Surrogate-model predictions

Crystal	Symmetry	Case	Theory	Remark	Result
diamond (C)	-	nickel interstitial defect neighboring a lithium interstitial defect	ML-predicted hybrid DFT (HSE06)	shallow levels aren't counted	E(0/−1) - E_VBM 4.54 eV
α-quartz SiO2	P3221	B on Si's site next to O on Si's site	ML-hybrid DFT (HSE06)	-	pair binding energy for B_{Si}⁻¹ + O_{Si}⁺¹ → (B_{Si}-O_{Si})⁰ (energy cost of separating the pair) 2.1 eV
diamond-cubic Si	-	v_{Si}-mediated Nb_{Si} diffusion, neutral	estimated DFT (r2SCAN)	-	migration barrier 2.05 eV
HfSiO4	I41/amd	F on O's site next to W on Si's site	surrogate hybrid DFT (HSE06)	-	pair binding energy for F_{O}⁺¹ + W_{Si}⁺¹ → (F_{O}-W_{Si})⁺² (energy cost of separating the pair) -0.17 eV
ordered ferroelectric Hf0.5Zr0.5O2	-	argon hopping between interstitial positions, neutral	surrogate hybrid DFT (HSE06)	-	migration barrier 1.48 eV
beta-Si3N4	-	tellurium substituting for nitrogen neighboring beryllium substituting for silicon	surrogate hybrid DFT (HSE06)	shallow levels aren't counted	E(+2/+1) - E_VBM 0.72 eV
InGaZnO4	P2/m	Na on In's site next to W on In's site, an ordered alloy	estimated hybrid DFT (HSE06)	-	pair binding energy for Na_{In}⁻² + W_{In}⁺² → (Na_{In}-W_{In})⁰ (energy cost of separating the pair) 1.63 eV
rutile GeO2	No. 136	hydrogen interstitial defect neighboring yttrium substituting for germanium	surrogate hybrid DFT (HSE06)	-	pair binding energy for Y_{Ge}⁰ + H_{i}⁺¹ → (Y_{Ge}-H_{i})⁺¹ (energy cost of separating the pair) 0.52 eV